Machine-learning estimates, not calculations

- thortveitite-type In2Si2O7(110) covered by α-Ti3SiC2(0001): ML-r2SCAN+rVV10 (remark: this method failed a lab check: work of separation) work of separation per unit area 3.66 J/m^2
- α-MoGe2(101) covered by orthorhombic NiSi(001): ML-r2SCAN+rVV10 work of separation per unit area 3.29 J/m^2
- Pna21 ZnCl2(110) on P3m1 CuScS2(11-20): ML-r2SCAN+rVV10 work of separation per unit area 0.57 J/m^2
- L-Mg2NF(001) covered by cubic GaN(110): ML-r2SCAN+rVV10 work of separation per unit area 1.3 J/m^2
- SnSe(100) (Pnma) covered by tetragonal SrGa4(101): ML-r2SCAN+rVV10 (remark: this method failed a lab check: work of separation) work of separation per unit area 0.83 J/m^2
- monazite NdPO4(010) covered by tetragonal WSi2(001): ML-r2SCAN+rVV10 (remark: this method failed a lab check: work of separation) work of separation per unit area 0.87 J/m^2
- bcc Li(111) covered by cubic TmAu(100): ML-r2SCAN+rVV10 work of separation per unit area 2.02 J/m^2
- Fm-3m SrSe(100) on Pnna GeAsSe(001): ML-r2SCAN+rVV10 work of separation per unit area 0.29 J/m^2
- Sb(0001)/Si-terminated RuSi(111) stack: ML-r2SCAN+rVV10 (remark: this method has passed no lab check, and failed one on pairs that react) interface separation energy 0.83 J/m^2
- monoclinic Ga2O3(100) covered by cubic SrF2(111): ML-r2SCAN+rVV10 work of separation per unit area 0.53 J/m^2
- rhombohedral RbLaO2(10-14) covered by kesterite Cu2ZnSnS4(001): ML-r2SCAN+rVV10 work of separation per unit area 1.12 J/m^2
- I-42d CdGeAs2(110) on C2/m HgCdO2(100): ML-r2SCAN+rVV10 work of separation per unit area 0.92 J/m^2